Machine-learning estimates for possibly hypothetical materials

Q: What does ML-r2SCAN+rVV10 give for melt-quenched amorphous silver-tellurium (43 at.% Ag and 57 at.% Te) (remark: a learned potential made the glass)?
A: The volumetric mass density is 7.33 g/cc.